Estimated by a model fitted to DFT

Crystal  Theory  Remark  Interface separation energy [J/m2]
FePt(001) (P4/mmm)/Cu₂CdGeTe₄(001) (I4̄2m) interface  ML-r2SCAN+rVV10  this method failed a lab check: work of separation  2.5
Ir(111) (Fm3̄m)/WC(101̄1) (P6̄m2) interface  ML-r2SCAN+rVV10  -  5.14